Estimates from a network trained on simulations (not first-principles results):

Formula & Symmetry & Method & Electron effective mass m* [m0] \\
\hline
trigonal As1 Ba3 Ni1 O9 Ru1 & P$\bar{3}$m1, trigonal & ML-r2SCAN+U & 9.1 \\